Surrogate-model predictions for possibly hypothetical materials (not calculations).

formula; symmetry; case; method; remark; result
BaCu2BS4; #121; -; ML-r2SCAN meta-GGA; -; predicted band-gap energy 0.00 eV
largely disordered Ti3Tl/HfO2 stack; -; -; ML-r2SCAN meta-GGA; "a learned potential made the glass; this method failed a lab check"; eWF 3.66 eV
half-Heusler TaRuSb(110) covered by cubic MgS(100); -; -; ML-r2SCAN+rVV10 with HSE06 band edges; -; band offset VBM(MgS) − VBM(TaRuSb) -2.29 eV
amorphous gallium-antimony-tellurium (26 at.% Ga, 30 at.% Sb and 44 at.% Te); -; -; ML-r2SCAN meta-GGA; a learned potential made the glass; static relative permittivity 26.9
nickel gallium oxide NiGa4O5; #139; -; ML-r2SCAN meta-GGA; -; E_f -1.56 eV/atom
Nb2WRe; Fm-3m; -; ML-revTPSS; -; predicted band-gap energy 0.00 eV
Ru on GaN(10-10); -; -; ML-r2SCAN meta-GGA; -; interfacial energy 2.88 J/m²
SiGe3 channel with a Hf0.6Mg0.4O1.6 dielectric; -; -; ML-r2SCAN with hybrid band edges; "a learned potential made the glass; this method failed a lab check"; conduction-band offset ΔE_c (barrier for electrons) 2.53 eV
Bi(0001) on TiAl-ended Ti3AlN(001) (antiperovskite structure); -; -; ML-r2SCAN+rVV10; this method failed a lab check; ideal work of separation 1.28 J/m²
cubic YbHg(110) contact to antiferroelectric PbZrO3(001); -; -; ML-r2SCAN+rVV10 with HSE06 band edges; this method failed a lab check; φ_Bn 0.09 eV
Cs2NdTbTe4; Pmma; -; ML-r2SCAN+rVV10; without LO-TO splitting; maximum zone-center phonon frequency (no LO-TO splitting) 155 cm-1
As2Se3; #14; Ge_{As} center, under the most favorable growth conditions for the defect; ML-r2SCAN+rVV10 with HSE06 band edges; further charges may be stable; energy of defect formation with the Fermi level at the gap centre 0.71 eV
a-SiO2/a-HfO2 (oxide layer: 50% P + 50% Zr); -; -; ML-r2SCAN meta-GGA; "a learned potential made the glass; this method failed a lab check; the HfO2 is largely crystalline"; Vth change -0.293 V
Hf12AlAg2Te27Se3; #221; -; ML-r2SCAN+rVV10; -; bulk modulus B 52 GPa
amorphous Co58Hf30Zr12 oxide; -; -; ML-r2SCAN+rVV10; a learned potential made the glass; modulus of elasticity 123 GPa
ScCuSi; P63/mmc; -; ML-r2SCAN meta-GGA; -; predicted band-gap energy 0.00 eV
magnesium titanium oxide MgTi2O5; #63; -; ML-r2SCAN+U and HSE06; -; static dielectric constant κ 20.3
interface of NaSbO3 with Pb0.5Ba0.5TiO3 (substrate: LaAlO3(001)); -; -; an ML model of a dielectric-dependent hybrid + spin-orbit coupling; this method failed a lab check; band offset CBM(Ba0.5Pb0.5TiO3) − CBM(NaSbO3) 0.53 eV
ScNiZnSb; F-43m; -; ML-r2SCAN meta-GGA; -; predicted band-gap energy 0.00 eV
Ca2LaAg; P1; -; ML-r2SCAN meta-GGA; -; electron-phonon resistivity at 300 K 119 μΩ·cm
zinc vanadium molybdenum oxide ZnVMoO4; #15; -; ML-HSE06 hybrid DFT; -; ε_∞ 5.06
V(110) on LaAlO3(10−14) (rhombohedral perovskite structure); -; -; ML-r2SCAN+rVV10 with HSE06 band edges; -; φ_Bn 1.05 eV
AgAl(SO4)2; #71; -; ML-r2SCAN meta-GGA; -; elastic shear modulus 35.1 GPa
Ca2MgZn6 intermetallic; #225; -; ML-r2SCAN meta-GGA; -; predicted band-gap energy 0.00 eV